Zr2Rh4InAs3 (P-4m2) was studied in ML-r2SCAN meta-GGA, where its interband ε2 (1.25 eV) equals 24.9.
Rh4TeZn3 (Cmcm) was studied in ML-r2SCAN meta-GGA, where its interband ε2 (1.25 eV) equals 25.5.